## Ir3Co/amorphous ZrO2 stack
ML-r2SCAN meta-GGA results
remark: a learned potential made the glass; this method failed a lab check
EWF: 4.79 eV

## La2BiS (P63/mmc)
ML-r2SCAN meta-GGA results
free-carrier plasma frequency: 2.73 eV

## Na2YBiTe4 (P2/m)
ML-r2SCAN and r2SCAN+rVV10 results
static relative permittivity: 24.2

## Ca2GaSi (Fm-3m)
ML-r2SCAN meta-GGA results
shear modulus μ: 32.0 GPa

## interface of In0.625Al0.1875Ga0.1875As with AlSb0.3125As0.6875 (substrate: InP(001))
ML-HSE06 with spin–orbit coupling results
remark: this method failed a lab check
band offset VBM(first layer) − VBM(second layer): 0.03 eV

## Nb2Ru3Bi2 (R3m), T/K = 300
ML-r2SCAN meta-GGA results
k_L (no isotope scattering): 8.3 W/m-K

## WPt8 (I4/mmm)
ML-r2SCAN meta-GGA results
free-carrier plasma frequency: 5.15 eV

## AgGeSbSe3 (P31)
ML-r2SCAN meta-GGA results
electronic dielectric constant: 14.0

## MgHf2In3 (Cmmm)
ML-r2SCAN meta-GGA results
free-carrier plasma frequency: 4.36 eV

## ScTi2VNi8 (Fmmm)
ML-r2SCAN meta-GGA results
electron-phonon resistivity at 300 K: 33.9 micro-ohm cm

## Ca3PdSn3Ge2 (P-62m)
ML-r2SCAN meta-GGA results
free-carrier plasma frequency: 4.16 eV

## a-Bi27Sb23Te50
ML-r2SCAN+rVV10 results
remark: a learned potential made the glass
formation energy per atom: -0.07 eV per atom

## monolayer Bi2Se3 on Cu(100)
ML-r2SCAN+rVV10 with HSE06 band edges results
remark: this method failed a lab check
n-type barrier height: -0.80 eV

## Ca3GeTe4 (Pmm2)
ML-r2SCAN and r2SCAN+rVV10 results
electronic dielectric constant: 9.5

## a-Mg0.69Si0.23Y0.08O1.27
ML-r2SCAN meta-GGA results
remark: a learned potential made the glass
formation energy per atom: -2.98 eV per atom

## Ti7V5B16C2 (P1)
ML-r2SCAN meta-GGA results
electron-phonon resistivity at 300 K: 18.6 micro-ohm cm

## C (carbon) (P63/mmc), Si in dilute solid solution
ML-r2SCAN+rVV10 results
solution enthalpy referenced to the pure solute element: 4.62 eV

## Ag2MgGeS4 (I-4), V_{Ag} center
ML-r2SCAN with HSE06 band edges results
remark: further charges may be stable
(-/0) CTL above the VBM: 0.26 eV

## Al6CdSnO12 (Pcca)
ML-HSE06 hybrid DFT results
formation enthalpy: -2.71 eV per atom

## C18H16N4Pt (C2/c)
ML-HSE06 hybrid DFT results
estimated bandgap energy: 3.31 eV

## a-Sn0.65Mg0.19Si0.16O1.81
ML-r2SCAN+rVV10 results
remark: a learned potential made the glass
modulus of elasticity: 117 GPa

## C24Li20Sr2O10Pb2 (P-1)
ML-r2SCAN+rVV10 results
electron band mass: 1.25 m_0

## P3121 B2O3(01-11) on F-43m CdTe(110)
ML-r2SCAN+rVV10 with HSE06 band edges results
band offset VBM(film) − VBM(substrate): -4.15 eV

## KCaF3 (potassium calcium fluoride) (Pnma), S_{F} center
ML-DD-RSH-CAM results
remark: further charges may be stable
(-/0) CTL above the VBM: 7.70 eV